At the ML-r²SCAN level, CsPt3GeAs (Cmcm) shows a resistivity times mean free path along worst axis of 152 ×10⁻¹⁶ Ω m².

At the ML-r²SCAN level, monoclinic Sr3Ru4Ga2 (C2/m) shows a resistivity times mean free path along worst axis of 120 ×10⁻¹⁶ Ω m².